Surrogate-model predictions

| Formula | Method | Remark | Work of separation [J/m2] |
|---|---|---|---|
| orthorhombic Pd3S(001)/tetragonal CoPt(101) stack | surrogate r2SCAN+rVV10 | - | 2.58 |
| P-6m2 WC(11-20) on P63/mmc PtSb(10-10) | surrogate r2SCAN+rVV10 | - | 2.1 |
| orthorhombic Cr3C2(001)/cubic Cu3NbSe4(100) stack | surrogate r2SCAN+rVV10 | this method failed a lab check: work of separation | 1.81 |
| Pnma Cr3C2(001) on Cmcm ScGe(010) | surrogate r2SCAN+rVV10 | - | 3.2 |
| rhombohedral KHoS2(0001)/tetragonal PtS(100) stack | surrogate r2SCAN+rVV10 | - | 0.9 |
| cubic ZrN(100)/β-Ag2MoO4(110) stack | surrogate r2SCAN+rVV10 | this method failed a lab check: work of separation | 2.83 |
| tetragonal Bi2OS2(001)/orthorhombic Te2SO7(010) stack | surrogate r2SCAN+rVV10 | - | 0.16 |
| monoclinic Co2Al9(101)/hexagonal Ti2GaC(0001) stack | surrogate r2SCAN+rVV10 | - | 4.17 |
| orthorhombic V3B4(001)/tetragonal Sr4As2O(001) stack | surrogate r2SCAN+rVV10 | this method failed a lab check: work of separation | 1.33 |
| Ni(001) on Sr-ended SrVO3(001) (cubic perovskite structure) | surrogate r2SCAN+rVV10 | this method has passed no lab check, and failed one on pairs that react | 1.38 |
| cubic Laves phase PrPt2(110)/pyrite-type CuS2(100) stack | surrogate r2SCAN+rVV10 | - | 2.66 |
| hexagonal PdTe(10-10)/cubic Ge(100) stack | surrogate r2SCAN+rVV10 | this method failed a lab check: work of separation | 1.17 |
| fcc Au(100)/rhombohedral RbErS2(10-14) stack | surrogate r2SCAN+rVV10 | this method failed a lab check: work of separation | 0.95 |
| hexagonal Nb5N6(0001)/hexagonal Zr3Al3C5(0001) stack | surrogate r2SCAN+rVV10 | - | 2.43 |
| Pbcn Mo2C(101) on Cmcm Zr3AlN(001) | surrogate r2SCAN+rVV10 | - | 4.1 |
| R-3c Ni3C(01-12) on P63/mmc MnSb(10-11) | surrogate r2SCAN+rVV10 | - | 3.08 |
| Ru(0001) in contact with ZnGa2O4(001) | surrogate r2SCAN+rVV10 | this method failed a lab check: a work of adhesion's change between two substrates | 1.59 |
| P63/mmc Ru(10-10) on I41/amd WB(001) | surrogate r2SCAN+rVV10 | - | 5.25 |
| Rh(001) in contact with ReB2(11−20) | surrogate r2SCAN+rVV10 | this method has passed no lab check, and failed one on pairs that react | 5.51 |
| tetragonal BaMoO4(001)/chalcopyrite CaGeN2(001) stack | surrogate r2SCAN+rVV10 | - | 1.78 |
| hexagonal Tb(10-11)/cubic YH2(110) stack | surrogate r2SCAN+rVV10 | - | 1.84 |
| Im-3m Ra(100) on Pm-3m YPd3(100) | surrogate r2SCAN+rVV10 | - | 2.19 |
| orthorhombic Y3Ge5(001)/hexagonal KSnAs(10-10) stack | surrogate r2SCAN+rVV10 | this method failed a lab check: work of separation | 0.86 |
| hexagonal YCu5(10-10)/413 MAX phase AlTi4N3(0001) stack | surrogate r2SCAN+rVV10 | - | 3.64 |